## Gd2S3 (R-3c), at 300 K
ML-r²SCAN results
κ_lat without phonon-isotope scattering: 4.5 W/mK

## strontium indium gallium selenide Sr2InGaSe5 (Cmc2_1), at 300 kelvin
ML-r²SCAN results
κ_lat without phonon-isotope scattering: 1.05 W/mK